Sc4GeS3 (I4/mmm), (101) surface
functional: ML-DFT (r2SCAN)
surface energy: 1.0 J/m²

NbCoIr2 intermetallic (Amm2, No. 38), (010) face
functional: ML-DFT (r2SCAN)
surface energy: 2.7 J/m²

magnesium molybdenum telluride MgMo3Te4 (P-1, No. 2), (011) face
functional: ML-DFT (r2SCAN)
surface energy: 0.3 J/m²

Hf5Nb3 intermetallic (P6_3/mcm, No. 193), (10-12) face
functional: ML-DFT (r2SCAN)
surface energy: 2.0 J/m²

Cd4O (R-3m), (01-18) surface
functional: ML-DFT (r2SCAN)
surface energy: 0.5 J/m²

lead yttrium bismuth oxide Pb4Y3BiO14 (R-3m, No. 166), (01-18) face
functional: ML-DFT (r2SCAN)
surface energy: 1.0 J/m²

C38H24Co2N6O10 (011) surface (P-1, No. 2)
functional: ML-r²SCAN+rVV10
surface energy: 0.2 J/m²

barium magnesium rhodium hydride BaMg2RhH8 (P-3m1, No. 164), (01-14) face
functional: ML-DFT (r2SCAN)
surface energy: 0.4 J/m²